README: all listed values are machine-learned estimates of what the stated method would give and should not be cited as calculations or measurements. Some random noise has been added.

Entry for one vanadium atom in an interstitial position attached to a vacancy whose nearest neighbours include two B in Ge: ML-HSE06 interstitial detachment energy (cost of moving the added interstitial far from the cluster, all species neutral) = 4.3 eV.
Within ML-HSE06, the sequential binding energy (energy with which the preformed neutral cluster holds one further neutral interstitial) for silicon containing one Ta atom in an interstitial position attached to a vacant site bordered by two N in substitutional positions comes to 2.3 eV.
Using ML-HSE06, we find that the pair binding energy (neutral charge states, negative if unbound) for the nearest-neighbour configuration of substitutional W on the Si site and Zr at an interstitial site in SiGe, ordered as zinc blende (the real alloy is random) is about 2.07 eV.
Here the neutral-pair binding energy for the Ca-on-Si substitution directly beside an extra H atom between lattice sites in SiGe (F-43m) is given by ML-HSE06 as about 2.1 eV.
We report the ML-HSE06 capture energy (drop in energy on adding one neutral interstitial to the neutral cluster) for one Ta atom in an interstitial position trapped by a vacancy decorated with three Sn on adjacent substitutional sites in germanium as 2.5 eV.
With the ML-HSE06 functional, the interstitial binding energy (relative to the existing neutral cluster and a distant neutral interstitial, positive if bound) for the Nb_i defect trapped by the GaV cluster in silicon works out to 2.91 eV.
The ML-HSE06 functional places the pair dissociation energy (energy needed to split the neutral pair into isolated neutral defects) for one Cd atom in place of a host Si atom with La at a site normally held by Ge as its nearest neighbour in SiGe, ordered as zinc blende (the real alloy is random) at about 1.43 eV.
In the case of interstitial Sc added to a cluster of three In substituted next to a vacancy in silicon (remark: all defects neutral), the binding energy of the added interstitial from ML-HSE06 is about 1.5 eV.
Note on the first-neighbour pair formed by Sr on the Ge sublattice and the Ba_Si substitutional defect in SiGe, ordered as zinc blende (the real alloy is random): defect-pair binding energy (all species neutral, positive for attraction) with ML-HSE06 is about 2.4 eV.
The ML-HSE06 value of the pair binding strength (energy by which the neutral pair lies below its separate neutral constituents) for SiGe (F-43m) with one O atom in place of a host Si atom sitting right next to one In atom in place of a host Ge atom is 1.85 eV.
If you need the neutral binding energy (referenced to the two isolated neutral defects, positive if pairing is favoured) for SiGe, ordered as zinc blende (the real alloy is random) with substitutional S on the Ge site sitting right next to a vacancy left by a missing Ge atom, ML-HSE06 gives 2.52 eV.
Next is the defect in silicon made by adding one C atom in an interstitial position to a vacancy decorated with one As on adjacent substitutional sites, where ML-HSE06 puts the interstitial binding energy (relative to the existing neutral cluster and a distant neutral interstitial, positive if bound) at 4.94 eV.
In the ML-HSE06 description of Ti at an interstitial site held at the vacancy-centred N4V cluster in germanium, the incremental binding energy (separate cluster and interstitial minus the combined complex, all neutral) is 2.7 eV.
If you need the pair binding energy (energy of the isolated neutral defects minus that of the neutral pair) for Ge containing the Be-on-Ge substitution and a substitutional Al atom as nearest neighbours, ML-HSE06 gives 0.0 eV.
The defect binding energy (pair and separate parts all uncharged, positive means bound) that ML-HSE06 assigns to a defect pair in SiGe, ordered as zinc blende (the real alloy is random) with substitutional W on the Si site next to the Ag_i defect is about 1.12 eV.
Based on ML-HSE06, the binding energy (energy released when two neutral defects form a neutral pair) for the Cu_Si substitutional defect immediately neighbouring the Ta-on-Ge substitution in SiGe (F-43m) is estimated at 2.12 eV.
For the incremental interstitial binding energy for interstitial Nb trapped by a cluster of four Sn substituted next to a vacancy in Si (remark: all defects neutral), the ML-HSE06 value is 1.5 eV.
In the ML-HSE06 description of P on the Si sublattice paired with Li occupying one Si site at nearest-neighbour distance in SiGe (remark: all defects neutral), the defect-defect binding energy is 1.5 eV.
